We study Ca₀.₁Sr₀.₉RhO₃ (space group #62), whose ML-estimated highest zone-center phonon frequency is 625 cm⁻¹.
entry: TiAg₄O₄ | ML-estimated maximum zone-centre phonon frequency | 637 cm⁻¹